cubic Xe(100) on a cubic Mg2Si(110) substrate / ML-r2SCAN+rVV10 with HSE06 band edges / VBO (Xe − Mg2Si): -4.63 eV
tetragonal Ba2SnO4(001) on an orthorhombic Si2N2O(100) substrate / ML-r2SCAN+rVV10 with HSE06 band edges / VBO (Ba2SnO4 − Si2N2O): 2.65 eV
rhombohedral Bi2Te3(0001) on a tetragonal SnO2(110) substrate / ML-r2SCAN+rVV10 with HSE06 band edges / VBO (Bi2Te3 − SnO2): 2.90 eV
orthorhombic FeP2(101) on a cubic K3OI(100) substrate / ML-r2SCAN+rVV10 with HSE06 band edges / VBO (FeP2 − K3OI): 1.20 eV
orthorhombic Zn2SnO4(010) [spinel (110)] on a rhombohedral Bi2Se3(0001) substrate / ML-r2SCAN+rVV10 with HSE06 band edges / VBO (Zn2SnO4 − Bi2Se3): -0.77 eV
tetragonal CuGaS2(101) on a rhombohedral RbHoSe2(0001) substrate / ML-r2SCAN+rVV10 with HSE06 band edges (remark: 4f levels left out) / VBO (CuGaS2 − RbHoSe2): -1.96 eV
orthorhombic BiF3(010) on a cubic BaSnO3(100) substrate, coincidence cell 2 / ML-r2SCAN+rVV10 with HSE06 band edges / VBO (BiF3 − BaSnO3): -1.31 eV
tetragonal Ca4Sb2O(001) on an orthorhombic CuSbS2(001) substrate / ML-r2SCAN+rVV10 with HSE06 band edges / VBO (Ca4Sb2O − CuSbS2): 1.10 eV
P63mc AlN(10-10) on F-43m GaAs(110) / ML-r2SCAN+rVV10 with HSE06 band edges / VBO (AlN − GaAs): -2.32 eV
tetragonal Ca2ZnN2(110) on a tetragonal Rb2CaH4(001) substrate / ML-r2SCAN+rVV10 with HSE06 band edges / VBO (Ca2ZnN2 − Rb2CaH4): 1.83 eV
tetragonal FeGa3(001) on a cubic Si(110) substrate, coincidence cell 2 / ML-r2SCAN+rVV10 with HSE06 band edges / VBO (FeGa3 − Si): -0.08 eV
orthorhombic Bi2SiO5(110) on a cubic CdTe(100) substrate, coincidence cell 2 / ML-r2SCAN+rVV10 with HSE06 band edges / VBO (Bi2SiO5 − CdTe): -1.94 eV